Rough figures, taken from calculations and perturbed at random

Calculations on Zr hopping between interstitial positions in rutile titanium(IV) oxide (P4₂/mnm) (4+ charge state) with approximate r2SCAN (remark: In r2SCAN a form with the displaced host atom further from the guest, or the host further rearranged, lies up to 0.5 eV below the lowest compact form) yield a migration barrier along [0 0 1] of 1.33 eV.